Estimates for ideal, clean interfaces

At the ML-predicted r2SCAN+rVV10 level, the Pb (111)/BiOCl (001) interface (remark: this method failed a lab check: a work of adhesion's change between two substrates) shows an interfacial cleavage energy of 0.33 J/m2. According to ML-predicted r2SCAN+rVV10, the B2 HoMg (100)/hexagonal ZnO (10-10) interface (remark: this method failed a lab check: work of separation) has a work of separation (WoS) of 3.04 J/m2. According to ML-predicted r2SCAN+rVV10, I41/amd Sn(110) on Cmcm BaZnOS(110) (remark: this method failed a lab check: work of separation) has a work of separation (WoS) of 1.03 J/m2. At the ML-predicted r2SCAN+rVV10 level, Fm-3m ScSe(100) on C2221 Y3TaO7(010) (remark: this method failed a lab check: work of separation) shows a work of separation (WoS) of 0.95 J/m2. At the ML-predicted r2SCAN+rVV10 level, the hexagonal FeSn (20-21)/hexagonal Re (10-11) interface shows a work of separation (WoS) of 3.94 J/m2. At the ML-predicted r2SCAN+rVV10 level, the hexagonal CaIn2P2 (0001)/trigonal Ge2As2Te5 (0001) interface shows a work of separation (WoS) of 1.22 J/m2. At the ML-predicted r2SCAN+rVV10 level, the tetragonal MnPd (110)/cubic ZnSe (110) interface (remark: this method failed a lab check: work of separation) shows a work of separation (WoS) of 1.3 J/m2. At the ML-predicted r2SCAN+rVV10 level, Fd-3m YIr2(100) on C2/c BiO2(100) (remark: this method failed a lab check: work of separation) shows a work of separation (WoS) of 4.96 J/m2. At the ML-predicted r2SCAN+rVV10 level, the tetragonal CuGaS2 (101)/α-CdP2 (110) interface shows a work of separation (WoS) of 1.12 J/m2. According to ML-predicted r2SCAN+rVV10, the cubic TiIr3 (100)/cubic ScPtSb (100) interface (remark: this method failed a lab check: work of separation) has a work of separation (WoS) of 3.3 J/m2. According to ML-predicted r2SCAN+rVV10, the orthorhombic IrSi (011)/β-KBiS2 (11-20) interface (remark: this method failed a lab check: work of separation) has a work of separation (WoS) of 0.95 J/m2. At the ML-predicted r2SCAN+rVV10 level, the cubic YSb (100)/rhombohedral Ba3Nb2O8 (0001) interface (remark: this method failed a lab check: work of separation) shows a work of separation (WoS) of 0.27 J/m2. At the ML-predicted r2SCAN+rVV10 level, P21/m Pt6Si5(001) on R-3m MoB2(01-12) shows a work of separation (WoS) of 3.41 J/m2. At the ML-predicted r2SCAN+rVV10 level, the bcc Mo (110)/trigonal Cs2PtC2 (10-10) interface (remark: this method failed a lab check: work of separation) shows a work of separation (WoS) of 0.59 J/m2. At the ML-predicted r2SCAN+rVV10 level, P63/mmc Cr2AlC(0001) on Fm-3m Co2FeAl(110) shows a work of separation (WoS) of 5.26 J/m2. According to ML-predicted r2SCAN+rVV10, the B2 YAg (100)/L12 CuAu3 (100) interface has a work of separation (WoS) of 3.72 J/m2. At the ML-predicted r2SCAN+rVV10 level, the C15 YNi2 (100)/cubic ZrN (100) interface shows a work of separation (WoS) of 2.41 J/m2. According to ML-predicted r2SCAN+rVV10, the tetragonal Ba2ZrO4 (110)/monoclinic As2S3 (010) interface has a work of separation (WoS) of 0.55 J/m2. According to ML-predicted r2SCAN+rVV10, the cubic BeSe (111)A/trigonal Er2O2Se (0001) interface has a work of separation (WoS) of 1.57 J/m2. According to ML-predicted r2SCAN+rVV10, the β-WP2 (010)/trigonal Ti6O (10-10) interface has a work of separation (WoS) of 5.09 J/m2. At the ML-predicted r2SCAN+rVV10 level, Fm-3m DyH2(111) on I4/mmm Pt2Si(100) shows a work of separation (WoS) of 2.65 J/m2. At the ML-predicted r2SCAN+rVV10 level, the trirutile ZnSb2O6 (100)/L-Mg2NF (001) interface shows a work of separation (WoS) of 1.21 J/m2. According to ML-predicted r2SCAN+rVV10, the tetragonal Nb4O5 (100)/fcc Pt (111) interface has a work of separation (WoS) of 4.63 J/m2. At the ML-predicted r2SCAN+rVV10 level, I4/m Ti5Te4(100) on P4/nmm ZrS(001) shows a work of separation (WoS) of 0.38 J/m2. At the ML-predicted r2SCAN+rVV10 level, the hexagonal YB2 (10-11)/cubic Ca3BiN (110) interface (remark: this method failed a lab check: work of separation) shows a work of separation (WoS) of 1.1 J/m2. According to ML-predicted r2SCAN+rVV10, the trigonal SiTe2 (10-10)/B2 TbMg (110) interface has a work of separation (WoS) of 1.95 J/m2. At the ML-predicted r2SCAN+rVV10 level, the orthorhombic Gd3NbO7 (010)/cubic SrTe (100) interface shows a work of separation (WoS) of 0.53 J/m2. At the ML-predicted r2SCAN+rVV10 level, Fm-3m Ir(100) on F-43m AlP(100) (remark: this method failed a lab check: work of separation) shows a work of separation (WoS) of 4.54 J/m2. According to ML-predicted r2SCAN+rVV10, Fm-3m Pd(100) on I4/mmm Ca4Bi2O(001) (remark: this method failed a lab check: work of separation) has a work of separation (WoS) of 2.01 J/m2. At the ML-predicted r2SCAN+rVV10 level, the cubic HfB12 (111)/hexagonal HfB2 (0001) interface shows a work of separation (WoS) of 8.65 J/m2. At the ML-predicted r2SCAN+rVV10 level, the trigonal Ti3O (0001)/B2 YAg (110) interface shows a work of separation (WoS) of 2.99 J/m2. At the ML-predicted r2SCAN+rVV10 level, R-3m AgScO2(01-12) on Fm-3m BaTe(100) shows a work of separation (WoS) of 0.65 J/m2.